Surrogate-model predictions

- Pca21 ZrO2(110) on P-3m1 MgBe2N2(0001): ML-estimated r2SCAN+rVV10 W_sep 1.66 J m-2
- Cmcm NiB(111) on I-42m Ag2BaGeS4(110): ML-estimated r2SCAN+rVV10 (remark: this method failed a lab check: work of separation) W_sep 1 J m-2
- R-3c Zr3O(10-11) on Pnnm CrB4(100): ML-estimated r2SCAN+rVV10 W_sep 5.71 J m-2
- CoAl(110) on OsB2(210) (ruthenium diboride structure): ML-estimated r2SCAN+rVV10 (remark: this method has passed no lab check, and failed one on pairs that react) W_sep 3.57 J m-2
- Fm-3m HoTe(100) on Fm-3m RbBr(100): ML-estimated r2SCAN+rVV10 (remark: this method failed a lab check: work of separation) W_sep 0.22 J m-2
- TaSb₂(101̄) covered by Zr(0001): ML-estimated r2SCAN+rVV10 W_sep 2.56 J m-2
- PbS(100) covered by SiO₂(001) (I4̄2d): ML-estimated r2SCAN+rVV10 W_sep 1.28 J m-2
- Fm-3m Al(100) on I41/a BaWO4(101): ML-estimated r2SCAN+rVV10 (remark: this method failed a lab check: work of separation) W_sep 0.53 J m-2
- PtF₄(110) covered by SrZnO₂(100): ML-estimated r2SCAN+rVV10 W_sep 1.57 J m-2
- Ba₂NF(101̄4) covered by Re(0001): ML-estimated r2SCAN+rVV10 (remark: this method failed a lab check: work of separation) W_sep 1.44 J m-2
- SrS(100) covered by Nb₄N₅(100): ML-estimated r2SCAN+rVV10 (remark: this method failed a lab check: work of separation) W_sep 1.02 J m-2
- Im-3m Cr(100) on Pm-3m YPd3(111): ML-estimated r2SCAN+rVV10 W_sep 2.68 J m-2
- Fd-3m ZrW2(100) on Fm-3m Ag(100): ML-estimated r2SCAN+rVV10 W_sep 3.05 J m-2
- BaMg₂P₂(101̄1) covered by LiO(0001): ML-estimated r2SCAN+rVV10 W_sep 0.98 J m-2
- InS(010) covered by LuMg(111): ML-estimated r2SCAN+rVV10 (remark: this method failed a lab check: work of separation) W_sep 3.28 J m-2
- ZnGeP₂(110) covered by AuZn(100): ML-estimated r2SCAN+rVV10 (remark: this method failed a lab check: work of separation) W_sep 1.75 J m-2